Estimates for ideal, clean interfaces

Formula	Theory	Remark	Work of separation W_sep [J m-2]
cubic Ba3SnO(110)/hcp Er(0001) interface	ML-r²SCAN+rVV10	-	1
hexagonal Re(0001)/tetragonal AlInP2(001) [zincblende (100)] interface	ML-r²SCAN+rVV10	this method failed a lab check: work of separation	2.5
P212121 As2O5(100) on Fd-3m Si(100)	ML-r²SCAN+rVV10	-	2.7
orthorhombic CoAsS(100)/cubic MgAl2O4(100) interface	ML-r²SCAN+rVV10	-	1.6
orthorhombic Nb2B3(010)/CaFe2O4-type SrIn2O4(001) interface	ML-r²SCAN+rVV10	this method failed a lab check: work of separation	2.3
orthorhombic Pd3B(001)/monoclinic SrBi2O4(100) interface	ML-r²SCAN+rVV10	this method failed a lab check: work of separation	0.7
P-3m1 Ti2O(0001) on P63/mmc LiNbO2(0001)	ML-r²SCAN+rVV10	this method failed a lab check: work of separation	1.4
Pnnm Zr2Se(010) on Fm-3m Al(111)	ML-r²SCAN+rVV10	-	2.3
palmierite-type Ba3V2O8(01-12)/orthorhombic CaH2(011) interface	ML-r²SCAN+rVV10	-	0.9
orthorhombic CaBr2(100)/rhombohedral BaSiF6(11-20) interface	ML-r²SCAN+rVV10	-	0.4
Cu(001) on KCl(001) (rock salt structure)	ML-r²SCAN+rVV10	this method failed a lab check: a work of adhesion's change between two substrates	0.4
N-ended Ta2N(0001) (ε-Fe2N structure)/Sc(0001) interface	ML-r²SCAN+rVV10	this method has passed no lab check, and failed one on pairs that react	4.5
Im-3m Fe(100) on P42/mnm MoO2(101)	ML-r²SCAN+rVV10	-	2.6
CsCl-type LiTl(110)/orthorhombic Zr3AlN(001) interface	ML-r²SCAN+rVV10	-	1.9
P213 PdGa(110) on Fm-3m TiN(100)	ML-r²SCAN+rVV10	-	1.6
Pm-3m HfIr3(111) on R-3m GaGeTe(0001)	ML-r²SCAN+rVV10	this method failed a lab check: work of separation	1.2
C2/m Pt3Si(11-1) on Pm-3m ScPt3(110)	ML-r²SCAN+rVV10	-	3.8
hexagonal Ti(10-10)/α-GaGeTe(0001) interface	ML-r²SCAN+rVV10	this method failed a lab check: work of separation	1.8
tetragonal NbAs(101)/tetragonal AgGaS2(110) interface	ML-r²SCAN+rVV10	this method failed a lab check: work of separation	1.7
P4/mbm Nb3Si2(100) on Pmn21 AgCd2GaS4(100)	ML-r²SCAN+rVV10	this method failed a lab check: work of separation	2.7
perovskite Ti3AlC(111)/tetragonal WSi2(101) interface	ML-r²SCAN+rVV10	-	3.9
I41md NbAs(103) on I4/mmm Sr4P2O(110)	ML-r²SCAN+rVV10	this method failed a lab check: work of separation	0.8
orthorhombic Cu3Ge(100)/hexagonal Ni3N(0001) interface	ML-r²SCAN+rVV10	-	4
hexagonal Cr2AlC(0001)/rhombohedral TlSbTe2(11-20) interface	ML-r²SCAN+rVV10	this method failed a lab check: work of separation	2.3
C15 NdMg2(100)/cubic SrHg(100) interface	ML-r²SCAN+rVV10	-	1.7
orthorhombic NiGe(101)/α-MoB(001) interface	ML-r²SCAN+rVV10	-	3.6
cubic YB6(110)/orthorhombic ScSi(010) interface	ML-r²SCAN+rVV10	-	3.4
cubic SiC2N4(100)/cubic Ge(100) interface	ML-r²SCAN+rVV10	-	1.4
hexagonal Cr2AlC(0001)/orthorhombic FeAl6(001) interface	ML-r²SCAN+rVV10	-	4.6
body-centered tetragonal In(110)/orthorhombic Ag2SeO4(011) interface	ML-r²SCAN+rVV10	this method failed a lab check: work of separation	1.1
hexagonal LaCu2(10-11)/orthorhombic GeS(100) interface	ML-r²SCAN+rVV10	this method failed a lab check: work of separation	1.4
B2 TiTc(100)/antifluorite Rh2P(100) interface	ML-r²SCAN+rVV10	-	4.9